{"formula": "Bi2CrRb3S6", "sg": "C2/m", "xc": "ML-r²SCAN+rVV10 shifted to the HSE06 gap", "threshold energy for direct absorption of 1 per micrometer [eV]": 2.74}
{"formula": "CaClNaTe", "sg": "R3m", "xc": "ML-r²SCAN shifted to the HSE06 gap + spin-orbit coupling", "threshold energy for direct absorption of 1 per micrometer [eV]": 3.39}
{"formula": "ScTlO3", "sg": "Pnma", "xc": "ML-r²SCAN shifted to the HSE06 gap", "threshold energy for direct absorption of 1 per micrometer [eV]": 2.95}
{"formula": "CsS14TaW6", "sg": "P-6", "xc": "ML-r²SCAN+rVV10 shifted to the HSE06 gap", "threshold energy for direct absorption of 1 per micrometer [eV]": 2.20}